Q: What does ML-r2SCAN meta-GGA give for Ca₁₂La₆Co₁₇Si₁₂Ru₃ [P-4m2, tetragonal]?
A: The free-carrier plasma frequency is 1.75 eV.

Q: What does ML-r2SCAN meta-GGA give for BaNi₄As₂ [Cmmm, orthorhombic]?
A: The E_form is -0.49 eV per atom.

Task: estimate the ML-r2SCAN meta-GGA result for KCd(SThN)3 [P21/c].
Answer: predicted band-gap energy 2.33 eV

Task: estimate the ML-r2SCAN+U and HSE06 result for Sr₃Al₂TeO₉ [P6₃mc, hexagonal].
Answer: static k value 15.9

Q: What does ML-r2SCAN meta-GGA give for a neutral Ge vacancy in AuSn5Ge [P63/mmc] (Ge-rich)?
A: The formation energy E_f is 0.80 eV.

Task: estimate the ML-r2SCAN+rVV10 result for In3AlP4 [I-42m].
Answer: E_form -0.45 eV per atom

Task: estimate the ML-r2SCAN+rVV10 result for bilayer BiSe₂ (remark: this method failed a lab check).
Answer: work of separation 0.338 J m⁻²

Task: estimate the ML-r2SCAN meta-GGA result for Sr₃ThS₇ [Imm2, orthorhombic].
Answer: ion-clamped dielectric constant (r²SCAN) 5.11